# Estimates from a network trained on simulations for known or invented materials

When the (041) surface of Y2Ni2Ge3 (space group Cmcm) is calculated with ML-r²SCAN, the surface energy γ is 1.26 J/m^2.
When Bi on As's site in BaAs2 (space group Pc) (in the growth that favours it most) is calculated with ML-r2SCAN+rVV10 with HSE06 band edges (remark: further charges may be stable), the defect formation enthalpy with the Fermi energy at midgap is 0.49 eV.
When the (0001) surface of Hg2In2S (space group R-3m) is calculated with ML-r2SCAN+rVV10, the surface energy γ is 0.49 J/m^2.
When Fe2CuH6 (space group I4/mmm) is calculated with ML-r²SCAN, the modulus of rigidity is 52 GPa.